the copper(I) chloride (110) (F-43m)/barium hexafluorotitanate (11-20) (R-3m) interface was studied in ML-r²SCAN+rVV10 (remark: this method failed a lab check), where its work of separation W<sub>sep</sub> equals 0.20 J m-2.
an a-Si<sub>0.9</sub>Al<sub>0.1</sub>O<sub>1.19</sub>N<sub>0.51</sub> gate dielectric on InGaAs<sub>2</sub> was studied in ML-r²SCAN with hybrid band edges (remark: a learned potential made the glass; this method failed a lab check), where its electron tunneling barrier equals 4.06 eV.